Learned estimates of DFT results (not calculations)

We ran ML-hybrid DFT (HSE06) on the MgHgBe2S4 (001) surface [I-42m] (from the bulk band edges) and found that its ionization potential is 6.46 eV.
When the Hg2OF2 (110) surface [C2/m] (from the bulk band edges) is calculated with ML-hybrid DFT (HSE06), the ionization potential is 7.56 eV.
When the MgFeCl5 (130) surface [C2/c] (from the bulk band edges) is calculated with ML-hybrid DFT (HSE06), the ionization potential is 8.84 eV.
We ran ML-DFT (r2SCAN) on the Cs2SrPuO6 (331) surface [Fm-3m] (from the bulk band edges) and found that its ionization potential is 4.51 eV.
When the Ra2CaC6O6N6 (01-15) surface [R-3] (from the bulk band edges) is calculated with ML-hybrid DFT (HSE06), the ionization potential is 7.20 eV.
We ran ML-r2SCAN+rVV10 on the CsK2SnTe3 (001) surface [P2_1/c] (from the bulk band edges) and found that its ionization potential is 3.65 eV.
When the (201) surface of ZnPdSe2 [P42/mmc] (from the bulk band edges) is calculated with ML-hybrid DFT (HSE06), the ionization potential is 6.04 eV.
When the Cu2TeS3 (010) surface [Cc] (from the bulk band edges) is calculated with ML-hybrid DFT (HSE06), the ionization potential is 5.67 eV.
We ran ML-hybrid DFT (HSE06) on the NaPbIO6 (11-20) surface [P6_322] (from the bulk band edges) and found that its ionization potential is 8.95 eV.
We ran ML-DFT (r2SCAN) on the PdHfTe2 (102) surface [P2_1/c] (from the bulk band edges) and found that its ionization potential is 4.78 eV.
When the (012) surface of Na3PuTiCu5S8 [P21/m] (from the bulk band edges) is calculated with ML-r2SCAN+rVV10, the ionization potential is 4.83 eV.
We ran ML-hybrid DFT (HSE06) on the (001) surface of TaO(PO4) [C2/c] (from the bulk band edges) and found that its ionization potential is 9.96 eV.
When the (001) surface of SiO2 [Pbca] (from the bulk band edges) is calculated with ML-hybrid DFT (HSE06), the ionization potential is 10.49 eV.
When the BaSc3BiO9 (0001) surface [P6_3] (from the bulk band edges) is calculated with ML-hybrid DFT (HSE06), the ionization potential is 5.15 eV.
We ran ML-DFT (r2SCAN) on the cadmium selenide (10-10) surface [P6_3mc] (from the bulk band edges) and found that its ionization potential is 6.05 eV.
We ran ML-DFT (r2SCAN) on the (11-1) surface of Na2V2O7 [C2/m] (from the bulk band edges) and found that its ionization potential is 7.26 eV.
We ran ML-r2SCAN+U on the Sr2Tl2O5 (110) surface [Ima2] (from the bulk band edges) and found that its ionization potential is 4.28 eV.
We ran ML-r2SCAN+rVV10 on the (10-10) surface of BeTe [P63mc] (from the bulk band edges) and found that its ionization potential is 5.30 eV.
When the (10-1) face of Ca2MnAl2Pb3O12(OH) [P2_1/m] (from the bulk band edges) is calculated with ML-r2SCAN+U, the ionization potential is 5.67 eV.
We ran ML-hybrid DFT (HSE06) on the Na4Ga2S5 (011) surface [P2_1/c] (from the bulk band edges) and found that its ionization potential is 5.45 eV.
When the zinc tantalate (010) surface [C2/c] (from the bulk band edges) is calculated with ML-hybrid DFT (HSE06), the ionization potential is 8.78 eV.
When the ZrMnO3 (10-14) surface [R-3] (from the bulk band edges) is calculated with ML-r2SCAN+U, the ionization potential is 5.92 eV.
We ran ML-hybrid DFT (HSE06) on the Bi2AlSe2BrCl4 (010) surface [P-1] (from the bulk band edges) and found that its ionization potential is 6.91 eV.
We ran ML-hybrid DFT (HSE06) on the (11-1) surface of TaIrO4 [C2/c] (from the bulk band edges) and found that its ionization potential is 6.03 eV.